Properties predicted by machine learning for possibly hypothetical materials (not calculations)

| crystal | symmetry | theory | effective hole mass [m_e] |
|---|---|---|---|
| HgMg₃NaTe₄I | Pc, no. 7 | ML-r2SCAN+rVV10 | 1.2 |
| GaNa₄H₂Cl₇ | P4bm, no. 100 | ML-r2SCAN+rVV10 | 5 |